Machine-learning estimates, not calculations

ML-estimated HSE gives Al on Si's site next to a vacancy of Si in diamond cubic Si (Fd-3m) a complex binding energy (neutral defects, positive means attraction) of 1.76 eV.
estimated HSE predicts that Cl on As's site next to In on Ga's site in zinc-blende GaAs (F-43m) (remark: shallow levels aren't counted) has a (2+/0) level relative to the valence band maximum of 0.89 eV.